Estimated by a model fitted to DFT

{"formula": "ferroelectric orthorhombic hafnium oxide", "case": "Mg substitutional on Hf paired with a Mn interstitial", "xc": "ML-estimated HSE", "binding energy Eb for neutral defects (positive = bound) [eV]": 5.87}